Rh(111) on YTaO4(010) (M′-fergusonite structure)
functional: ML-r2SCAN+rVV10
remark: this method failed a lab check
Wad (capped at 2γ_metal): 0.91 J/m²

film of Pb(111) on LiYF4(112) (scheelite structure)
functional: ML-r2SCAN+rVV10
remark: this method failed a lab check
Wad (capped at 2γ_metal): 0.263 J/m²

film of Ag(111) on Sr2TiO4(001) (K2NiF4 structure)
functional: ML-r2SCAN+rVV10
remark: this method failed a lab check
Wad (capped at 2γ_metal): 0.72 J/m²

film of CuZn(110) on CeO2(111) (fluorite structure)
functional: ML-r2SCAN+rVV10
remark: this method failed a lab check
Wad (capped at 2γ_metal): 1.09 J/m²

film of Zn(0001) on SiO2(111) (α-cristobalite structure)
functional: ML-r2SCAN+rVV10
remark: this method failed a lab check
Wad (capped at 2γ_metal): 0.434 J/m²

RuAl(110) on Hf-ended SrHfO3(101) (orthorhombic perovskite structure)
functional: ML-r2SCAN+rVV10
remark: this method failed a lab check
Wad (capped at 2γ_metal): 1.60 J/m²

Ru(0001) on PdSi(011) (MnP structure)
functional: ML-r2SCAN+rVV10
remark: this method failed a lab check
Wad (capped at 2γ_metal): 3.77 J/m²

film of Cu3Au(111) on LiAlO2(100) (γ-LiAlO2 structure)
functional: ML-r2SCAN+rVV10
remark: this method failed a lab check
Wad (capped at 2γ_metal): 0.55 J/m²

film of Ni(001) on C-terminated MoC(0001) (tungsten carbide structure)
functional: ML-r2SCAN+rVV10
remark: this method failed a lab check
Wad (capped at 2γ_metal): 6.0 J/m²

W(110) on B-ended TiB2(0001) (aluminium diboride structure)
functional: ML-r2SCAN+rVV10
remark: this method failed a lab check
Wad (capped at 2γ_metal): 6.2 J/m²

RuAl(110) on YSi(111) (CrB structure)
functional: ML-r2SCAN+rVV10
remark: this method failed a lab check
Wad (capped at 2γ_metal): 3.05 J/m²

film of Tl(0001) on CeO2(110) (fluorite structure)
functional: ML-r2SCAN+rVV10
remark: this method failed a lab check
Wad (capped at 2γ_metal): 0.80 J/m²

Ag(001) on TiC(110) (rock salt structure)
functional: ML-r2SCAN+rVV10
remark: this method failed a lab check
Wad (capped at 2γ_metal): 2.38 J/m²

film of Na(110) on NaCl(110) (rock salt structure)
functional: ML-r2SCAN+rVV10
remark: this method failed a lab check
Wad (capped at 2γ_metal): 0.299 J/m²

film of CuZn(110) on SrMoO3(110) (cubic perovskite structure)
functional: ML-r2SCAN+rVV10
remark: this method failed a lab check
Wad (capped at 2γ_metal): 1.36 J/m²

Tl(0001) on Mg-ended KMgF3(001) (cubic perovskite structure)
functional: ML-r2SCAN+rVV10
remark: this method failed a lab check
Wad (capped at 2γ_metal): 0.335 J/m²

Pb(001) on Y2SiO5(−111) (X2 oxyorthosilicate structure)
functional: ML-r2SCAN+rVV10
remark: this method failed a lab check
Wad (capped at 2γ_metal): 0.52 J/m²

NiAl(110) on MgTiO3(10−14) (ilmenite structure)
functional: ML-r2SCAN+rVV10
remark: this method failed a lab check
Wad (capped at 2γ_metal): 0.96 J/m²

film of Tl(0001) on HfO2(001) (baddeleyite structure)
functional: ML-r2SCAN+rVV10
remark: this method failed a lab check
Wad (capped at 2γ_metal): 0.56 J/m²

film of Ti(0001) on MoC(10−11) (tungsten carbide structure)
functional: ML-r2SCAN+rVV10
remark: this method failed a lab check
Wad (capped at 2γ_metal): 4.78 J/m²

film of Tl(0001) on Mo5Si3(101) (W5Si3 structure)
functional: ML-r2SCAN+rVV10
remark: this method failed a lab check
Wad (capped at 2γ_metal): 0.93 J/m²

film of Pt(111) on PbWO4(101) (scheelite structure)
functional: ML-r2SCAN+rVV10
remark: this method failed a lab check
Wad (capped at 2γ_metal): 0.75 J/m²

film of Ir(111) on Ta2C(01−11) (anti-CdI2 structure)
functional: ML-r2SCAN+rVV10
remark: this method failed a lab check
Wad (capped at 2γ_metal): 5.0 J/m²

film of Os(0001) on Li2SiO3(100) (lithium metasilicate structure)
functional: ML-r2SCAN+rVV10
remark: this method failed a lab check
Wad (capped at 2γ_metal): 0.60 J/m²